Properties predicted by machine learning for materials that may not exist:

When Ba on Se's site in Zn2TeSe (R3m) is calculated with an ML model of the study of a defect (r2SCAN+rVV10, against HSE06's band edges) (remark: further charges may be stable), the defect formation energy (DFE) with E_F at the center of the band gap, under defect-favoring growth conditions is 3.26 eV.

We ran an ML model of the study of a defect (r2SCAN+rVV10, against HSE06's band edges, with one trapped carrier's self-interaction removed) on a substitutional Ni impurity at the Mg site (NiMg) in CdMgTe2 (I-42d) (remark: further charges may be stable) and found that its defect formation energy (DFE) with E_F at the center of the band gap, under defect-favoring growth conditions is 0.86 eV.